Estimates from a network trained on simulations for possibly hypothetical materials.

ML-r²SCAN predicts that BaSi$_7$Bi$_3$As$_6$Os$_4$ (Cm) has a reflectivity (650 nm) of 42.0 %.